# Values estimated by a neural network for real and hypothetical materials (not first-principles results)

## ordered LaInSe₂.₇₅S₁.₂₅ (space group No. 9), neutral V(La)
ML-r²SCAN+rVV10 results
change in net spin moment caused by a single vacancy: 0.847 μB

## BaBi₂Al₂ (space group No. 139)
ML-r²SCAN+rVV10 results
E: 41.0 GPa

## ordered Ga₀.₅In₀.₅MoO₄ (space group No. 164)
ML-r²SCAN+U shifted to the HSE06 gap results
lowest photon energy with direct absorption coefficient α_dir ≥ 10 μm⁻¹: 4.38 eV

## lanthanum(III) phosphate (112) (space group No. 88)
ML-r2SCAN results
occupied surface-state level above the bulk VBM: 0.366 eV

## Mg₂SnP₂O₉ (space group No. 74), at 300 K
ML-r²SCAN+U results
lattice thermal conductivity at a grain size of 100 nm: 4.8 W m-1 K-1

## calcium molybdenum oxide (space group No. 216)
ML-HSE06 results
predicted Eg (direct): 5.96 eV

## Sr₃Be₂CdCl₁₂ (space group No. 14)
ML-r²SCAN+U results
net spin moment: 0.000 Bohr magnetons per atom

## C₁₇H₂₁BrO (space group No. 4)
ML-r²SCAN+rVV10 shifted to the HSE06 gap results
long-wavelength refractive index: 1.72